Machine-learning estimates for possibly hypothetical materials.

Q: What does ML-r2SCAN+rVV10 give for a neutral Te vacancy in BeIn2Te4 [Cccm] (Te-rich)?
A: The energy of formation is 1.81 eV.

Task: estimate the ML-r²SCAN result for a V_{C}^0 center in Er2Cr2C3 [C2/m] (C-rich growth conditions).
Answer: energy of formation 1.64 eV

Task: estimate the ML-r2SCAN+rVV10 result for a neutral Nb vacancy in K3Rb3Nb2Se8 [Pnma] (Nb-rich).
Answer: energy of formation 4.95 eV

Task: estimate the ML-r²SCAN result for a V_{S}^0 center in ordered Rb2TaAuSe0.5S4.5 [P6_3] (S-rich growth conditions).
Answer: energy of formation 1.28 eV

Task: estimate the ML-r2SCAN+rVV10 result for a V_{S}^0 center in MgBaS2 [R3m] (S-rich growth conditions).
Answer: energy of formation 4.60 eV

Q: What does ML-r2SCAN+rVV10 give for a V_{S}^0 center in AgInSeS [Cc] (S-rich growth conditions)?
A: The energy of formation is 2.17 eV.

Task: estimate the ML-r²SCAN result for a V_{Ba}^0 center in BaMgGa3 [I4mm] (Ba-rich growth conditions).
Answer: energy of formation 3.45 eV

Q: What does ML-r²SCAN give for a V_{O}^0 center in CaAuTaO5 [C2/c] (O-rich growth conditions)?
A: The energy of formation is 2.02 eV.

Task: estimate the ML-r²SCAN result for a V_{Sm}^0 center in Sm4Re3Al5 [P2_1] (Sm-rich growth conditions).
Answer: energy of formation 2.91 eV

Task: estimate the ML-r²SCAN result for a neutral N vacancy in Th3PuN6 [P-1] (N-rich).
Answer: energy of formation 1.41 eV

Task: estimate the ML-r²SCAN result for a V_{O}^0 center in K8NbMo7O24 [Pm-3m] (O-rich growth conditions).
Answer: energy of formation 5.45 eV

Q: What does ML-r²SCAN give for a V_{Ge}^0 center in CsBa4Ge3 [I4/mcm] (Ge-rich growth conditions)?
A: The energy of formation is 1.27 eV.